Estimates, from a fitted model

Columns: ML-estimated energy gap [electronvolts]; ML-estimated Young modulus [gigapascals]; ML-estimated volume per atom [Å³]; ML-estimated Debye temperature Θ_D [K]
Na$_{0.01}$Cs$_{0.99}$O$_2$, 2.0 16.8 25 139
Ba$_2$MgS$_5$, 2.7 51 26 249
Be3AlTeCl7, 4.8 22.6 24 212
Cs$_{0.03}$K$_{0.97}$Ta$_2$B$_3$S$_{10}$, 2.1 37.9 22 225
CeH12Mo2CO12, 3.0 39.3 9.9 333
KCdSb, 0.33 34.7 32 180
Ag$_{3.4}$Na$_{0.6}$SeI$_2$O$_4$, 2.5 27.9 20 154
La$_2$ZrSe$_5$, 1.1 87 25 249
O$_3$Rh$_{0.2}$Y$_{1.8}$, 3.0 188 13.8 490
Tb$_2$Te$_3$, 0.76 69 31 203
BeAlAgSe$_3$, 3.1 68 21 260
Ga$_{1.59}$Sb$_{0.41}$Te$_{0.15}$, 0.78 66 23 213
La$_4$Ge$_3$Se$_6$O$_6$, 2.5 76 21 259
In$_{0.97}$Ni$_{0.03}$TaO$_4$, 4.7 208 11.9 446
HoTl$_4$AgTe$_8$, 0.31 35.3 32 135
Zn$_2$NiO$_3$, 3.4 181 9.8 504
AgBaHo$_{0.05}$Tb$_{0.95}$Te$_3$, 1.4 51 32 176
CuCSe$_{0.05}$S$_{0.95}$NI$_{0.01}$ (No. 160), 3.8 42.0 17.3 260
CuInS$_{0.1}$Se$_{1.9}$, 1.0 59 24 225
B$_6$Ba$_{13}$H$_8$N$_{12}$, 2.9 51 18.5 230
Cu$_2$Ga$_2$GeS$_6$, 2.3 79 19.6 322
Gd0.95Mg2.05O4, 5.5 198 11.6 540
Bi$_{1.9}$In$_{0.1}$Se$_3$, 0.57 45.8 28 171
GaS3, 2.5 38.6 23 254